Machine-learning estimates, not calculations

* SiC [P63mc], Si-site Fe with an adjacent Si vacancy carrying total charge 0, 4H: ML-r2SCAN migration barrier 4.66 eV
* litharge-type SnO, Mn on interstitial sites in the +2 charge state: estimated HSE06 migration enthalpy 0.64 eV
* wurtzite ZnO, substitutional Sn on the Zn sublattice diffusing with a Zn vacancy [-2]: ML-HSE06 diffusion barrier 1.4 eV
* monoclinic ZrO2, mobile interstitial B in charge state -1: estimated r2SCAN migration barrier 1.82 eV
* β-Si3N4, interstitial Zn in the +2 charge state: estimated r2SCAN migration energy 0.03 eV
* β-Ga2O3, Pd_int carrying total charge +3: ML-predicted HSE06 hopping barrier for long-range diffusion 0.85 eV
* ZnS [F-43m], 0 state of the interstitial Sn atom, zinc-blende: estimated HSE06 activation energy for migration 0.74 eV
* ZnTe, Se_int in the 0 charge state, zinc-blende: ML-r2SCAN migration barrier 0.6 eV